Output of a DFT surrogate for real and hypothetical materials (not first-principles results).

BeAlAsS (R3m), (11-20) face | ML-r2SCAN | ionization energy: 5.71 eV
Zn4MnSe4S (Imm2), (013) face | ML-r2SCAN | ionization energy: 5.89 eV
Sr29Li6La2O36 (C2/m), (20-1) face | ML-r2SCAN | ionization energy: 3.74 eV
SrV2F12 (P2_1), (012) face | ML-r2SCAN+U | ionization energy: 10.08 eV
LiAgBr4 (C2/c), (100) face | ML-r2SCAN+rVV10 | ionization energy: 7.11 eV
Rb2CdSnTe4 (C2), (100) face | ML-r2SCAN | ionization energy: 5.35 eV
LiAuIn2O4 (P-3m1), (10-13) face | ML-r2SCAN | ionization energy: 5.06 eV
C7H8N2O (P2_1), (101) face | ML-r2SCAN | ionization energy: 5.63 eV
Ga2Sn2O7 (C2/c), (11-2) face | ML-r2SCAN | ionization energy: 7.50 eV
Cs3Bi2Nb2O8(AsO4) (C2/m), (010) face | ML-PBEsol | ionization energy: 4.62 eV
Mn4Zr3TiO12 (P2_1), (001) face | ML-r2SCAN | ionization energy: 4.89 eV
K8H3Cl4F (R-3m), (0001) face | ML-r2SCAN+rVV10 | ionization energy: 4.91 eV
rubidium tantalate (Pbcm), (211) face | ML-r2SCAN | ionization energy: 6.19 eV
K2Zn5P4 (Cmcm), (130) face | ML-r2SCAN+rVV10 | ionization energy: 3.50 eV
Cd9Ga14GeSe32 (Cmm2), (110) face | ML-r2SCAN | ionization energy: 5.81 eV
BaTeO2 (P-42_1m), (101) face | ML-r2SCAN+rVV10 | ionization energy: 4.34 eV
LuOBr (R-3m), (10-110) surface | ML-r2SCAN | ionization energy: 6.68 eV
Co2(TeO3)3 (I-4), (211) face | ML-r2SCAN | ionization energy: 6.04 eV
rubidium aluminate (Fd-3m), (210) face | ML-r2SCAN+rVV10 | ionization energy: 3.47 eV
TiSnMoPd2RuO12 (C2/c), (111) face | ML-r2SCAN+U | ionization energy: 6.33 eV
ZnAl3GeN5 (P1), (1-10) surface | ML-r2SCAN | ionization energy: 5.49 eV
Sm2TeO6 (P4_2/mnm), (001) face | ML-r2SCAN (remark: 4f levels left out) | ionization energy: 5.25 eV
Na3NbS4 (I4_1/amd), (110) face | ML-r2SCAN+rVV10 | ionization energy: 5.28 eV
CaLa2SnO6 (P2_1/c), (100) face | ML-r2SCAN+rVV10 | ionization energy: 5.57 eV